## BeCu3 (space group Cmmm, orthorhombic)
ML-r2SCAN results
bulk modulus B: 158 GPa

## CaCo6Ge6 (space group Immm)
ML-r2SCAN results
bulk modulus B: 152 GPa

## AgCuCdSiS4 (space group I-4, tetragonal)
ML-r2SCAN results
bulk modulus B: 74 GPa

## Ca7Eu3Zn7Sn2Pd9 (space group P21/m, monoclinic)
ML-r2SCAN results
bulk modulus B: 60 GPa

## Cu4HfSe4 (space group Pm, monoclinic)
ML-r2SCAN results
bulk modulus B: 65 GPa

## HGaSiS4 (space group R3, rhombohedral)
ML-r2SCAN results
bulk modulus B: 19.4 GPa

## Cu6Ni9RhS7 (space group Pmma, orthorhombic)
ML-r2SCAN results
bulk modulus B: 140 GPa

## NaAl2NbAs4 (space group Pmn21, orthorhombic)
ML-r2SCAN results
bulk modulus B: 54 GPa

## Lu3C2 (space group C2/m, monoclinic)
ML-LDA results
bulk modulus B: 101 GPa

## K3TiGe2Ir3O12 (space group C2/c, monoclinic)
ML-r2SCAN results
bulk modulus B: 103 GPa

## SrLiCa3BiN4 (space group P21/m, monoclinic)
ML-r2SCAN results
bulk modulus B: 64 GPa

## ZrBi2C2O9 (space group P-1, triclinic)
ML-r2SCAN results
bulk modulus B: 69 GPa